Estimates, from a fitted model

# ML-estimated thermal conductivity [W m⁻¹ K⁻¹]; ML-estimated Debye temperature [K]
B2MnS4 6.0, 403
SrTm2Se4 1.71, 230
Ca4Sn2O7F2 3.28, 467
Cd4OTe3 (Pmn2_1) 1.33, 160
Sb0.2As1.8O5 6.6, 431
PrNi12Ru4 14.6, 374
Ca10Cu3P22 2.66, 407
Cs4HgSe3.8Ti0.2HO0.5 0.336, 113
Cd2Sn 37.8, 176
Dy2Lu2Er2C6O21 2.12, 406
WCl2O 5.3, 205
Lu2SrNiO5 2.61, 366
BePSe3 4.10, 224
KLiP 2.27, 330
CuCr1.8Sn0.2S4 1.97, 332
KCu5Te3 1.44, 177
SiNi4As3 19.0, 345
Sc6Sr4Se13 (P2_1/m) 1.76, 265
Hf3Ge4Pd3 6.1, 298
Sr5In2Si6 (Pbam) 2.90, 297
Tl3TaS1.8Se2.2 0.346, 112
KGaSO 2.77, 307
Zn3Sb4N4 6.7, 290
BaSnAg2O4 1.63, 241
SbTl3Mo3O12 0.94, 198
Cu3NbS3.77Se0.23 (P-43m) 3.45, 290
EuGe2Br2O2 1.36, 196
Lu2.25B0.75Pb3NO10 0.95, 256
CdAu2Se4 1.00, 159
NaCuAsS4 1.29, 225
Cu3NbS3.73Se0.27 3.28, 289
Ba4GdB3S10 0.83, 241